Neural-network predictions for real and hypothetical materials.

Task: estimate the ML-r2SCAN meta-GGA result for FeAsSe in No. 14.
Answer: average linear thermal expansion coefficient at 300 K 8 ×10⁻⁶ K⁻¹

Task: estimate the ML-r2SCAN meta-GGA result for the Ti₂FeCu₄NiSb₂P₁₄ (123̄2) surface in No. 160.
Answer: ΔE_NH₃* (r2SCAN) -1.1 eV

Task: estimate the ML-r2SCAN meta-GGA result for the La₃Zr₆Zn₄Co₉Ir (202̄1) surface in No. 147.
Answer: work function φ 3.3 eV

Task: estimate the ML-r2SCAN+rVV10 result for Ir(111) on Pt2Si(112) (ThH2 structure) (remark: this method failed a lab check).
Answer: work of separation 3.8 J/m²

Q: What does ML-r2SCAN meta-GGA give for AgZnVO₄ in No. 14?
A: The predicted electronic band gap is 2.4 eV.

Task: estimate the ML-r2SCAN with HSE06 band edges result for CuAl2 on ZnO(10-10) (remark: this method failed a lab check).
Answer: n-type Schottky barrier height -0.4 eV

Task: estimate the ML-HSE06 hybrid DFT result for Rb₂MgGeO₄ in No. 82.
Answer: E_form -2.0 eV/atom

Q: What does ML-r2SCAN meta-GGA give for RaMgCr2O8 in P-3m1?
A: The bulk modulus B0 is 59 GPa.

Task: estimate the ML-r2SCAN+rVV10 with HSE06 band edges result for a film of orthorhombic BaB₂Se₆(001) on cubic ScF₃(110).
Answer: VBO (film relative to the substrate) 5.7 eV

Q: What does ML-r2SCAN meta-GGA give for the PbSnO₃ (001) surface in No. 55?
A: The E_vac − E_VBM is 5.4 eV.

Q: What does ML-r2SCAN+rVV10 give for the ZnAlF₅ (110) surface in No. 71?
A: The E_vac − E_VBM is 9.3 eV.

Task: estimate the ML-r2SCAN with HSE06 band edges result for interstitial Zn in ZnTa2O6 in P42/mnm (in the growth that favours it most) (remark: further charges may be stable).
Answer: ΔHf (EF = E_VBM + Eg/2) -0.7 eV

Task: estimate the ML-HSE06 with spin–orbit coupling result for the junction between AlAs₀.₈₁₂₅P₀.₁₈₇₅ and Al₀.₁₈₇₅Ga₀.₈₁₂₅As (substrate: GaAs(001)) (remark: this method failed a lab check).
Answer: VBO (first layer relative to the second layer) -0.6 eV

Q: What does ML-r2SCAN+U give for Ti₁₅GeO₃₂ in No. 1?
A: The E_form is -3.2 eV/atom.

Q: What does ML-r2SCAN with hybrid band edges give for a 4H-SiC channel with an a-Sm₀.₇Hf₀.₃O₁.₆₅ dielectric (remark: a learned potential made the glass; this method failed a lab check; 4f levels left out)?
A: The electron tunneling barrier is 0.1 eV.

Task: estimate the ML-r2SCAN meta-GGA result for the Ba₃Mn₇O₁₀ (131) surface in No. 63.
Answer: ΔE_CO* (r2SCAN) -0.8 eV